| Crystal | Symmetry | Theory | Wavelength of the reflectance dip [nm] |
|---|---|---|---|
| Y4NSeI2 | P2/m | ML-DFT (r2SCAN) | 417 |
| Ca3Mg2Ga5B10Ru5 | Cmmm | ML-DFT (r2SCAN) | 589 |
| Y3Ga3Al | Cmcm | ML-DFT (r2SCAN) | 461 |
| TaMn6Al9Ir5 | Imm2 | ML-DFT (r2SCAN) | 509 |
| Cd3 Pd2 Sr3 | Cmcm | ML-DFT (r2SCAN) | 469 |
| Ag1 Ge4 Hf3 Ru2 Si2 | Cmcm | ML-DFT (r2SCAN) | 519 |
| Cu2 Ge3 Pt4 Si3 | R-3c | ML-DFT (r2SCAN) | 461 |
| O3 Os1 | R-3c | ML-DFT (r2SCAN) | 500 |
| Ga4 Pt5 Y2 | Fmmm | ML-DFT (r2SCAN) | 432 |
| Al1 Ga5 Mg6 | Immm | ML-DFT (r2SCAN) | 637 |
| Ni1 Zn3 | P42/mnm | ML-DFT (r2SCAN) | 564 |
| Pb1 Rh3 Si1 | Pm-3m | ML-DFT (r2SCAN) | 472 |
| Ca1 Pt2 Si1 Zn1 | P4/nmm | ML-DFT (r2SCAN) | 438 |
| Ag1 Rh2 Sn1 Sr4 | P-6m2 | ML-r²SCAN+rVV10 | 612 |
| Ru1 Sc1 Zr2 | Imm2 | ML-DFT (r2SCAN) | 484 |
| In2 N1 O1 Y4 | P-3m1 | ML-DFT (r2SCAN) | 552 |